# Neural-network predictions for possibly hypothetical materials (not simulated directly)

With ML-r²SCAN+U and PBEsol+U, we obtain for tetragonal CaMn4O5 [I-4] a static dielectric constant κ of 10.2.